Compound  Theory  Remark  Static dielectric constant
a-InZnSiGaOx (In:Zn:Si:Ga = 46:36:14:4)  ML-r²SCAN  a learned potential made the glass  13
a-Zn-Te-Al-O-N (cation ratio Zn:Te:Al = 59:37:4, N/(N+O) = 0.19)  ML-r²SCAN  a learned potential made the glass  16
amorphous Ge21S25Te39Se15  ML-r²SCAN  a learned potential made the glass  14
amorphous titanium tellurium oxide (Te/(Ti+Te) = 0.39)  ML-r²SCAN  a learned potential made the glass  26
amorphous Al44Mg33Hf23 oxide  ML-r²SCAN  a learned potential made the glass  12
a-WMgOx (W:Mg = 87:13)  ML-r²SCAN  a learned potential made the glass  11
a-TaZrTiOx (Ta:Zr:Ti = 73:18:9)  ML-r²SCAN  a learned potential made the glass  20
a-TeZnInGaOx (Te:Zn:In:Ga = 57:17:17:9)  ML-r²SCAN  a learned potential made the glass  17
a-ZrAlScOx (Zr:Al:Sc = 65:21:14)  ML-r²SCAN  a learned potential made the glass  20
a-Hf-Si-O-N (cation ratio Hf:Si = 70:30, N/(N+O) = 0.19)  ML-r²SCAN  a learned potential made the glass  15
a-PInOx (P:In = 89:11)  ML-r²SCAN  a learned potential made the glass  5.7
amorphous Co70Nb30 oxide  ML-r²SCAN  a learned potential made the glass  17
a-W–Ge–Te (16 at.% W, 28 at.% Ge and 56 at.% Te)  ML-r²SCAN  a learned potential made the glass  22
amorphous Hf32Al30Nb22Ir16 oxide  ML-r²SCAN  a learned potential made the glass  16
amorphous Si63Cu37 oxynitride with 20% N  ML-r²SCAN  a learned potential made the glass  6.8
a-Ge–Sb–S (23 at.% Ge, 6 at.% Sb and 71 at.% S)  ML-r²SCAN  a learned potential made the glass  6.8